Wherever a method is named below, the value is a machine-learned estimate of what it would give, not a calculation or measurement. Some random noise has been added.

For the complex formed when an extra Al atom between lattice sites joins a cluster of one Te substituted next to a vacancy in diamond cubic silicon (Fd$\bar{3}$m), ML-estimated HSE06 gives the incremental binding energy (separate cluster and interstitial minus the combined complex, all neutral) as 5.2 eV.
If you need the energy of segregation (dopant at the optimal interface site minus dopant in the semiconductor) for the Ta interstitial at the buried interface of Ta3Au-covered Si(110) (remark: an idealized interface), ML-estimated r²SCAN gives -3.5 eV.
With exchange and correlation described by ML-estimated r2SCAN+rVV10, the relaxed work of separation (impurity left on the energetically preferred surface) for the Pd(111)/Si2N2O(110) boundary decorated with B at 1/2 monolayer coverage (remark: this method failed its lab check) is about 2.1 J/m2.
We report the ML-estimated r²SCAN bulk-to-interface segregation energy for the F interstitial at the junction of Nb and SiGe(110) (remark: an idealized interface) as -1.3 eV.
